| Compound | Space group | Theory | Young's modulus [GPa] |
|---|---|---|---|
| BaCr₂SnO₆ | P6₃22 | ML-r2SCAN+U | 132 |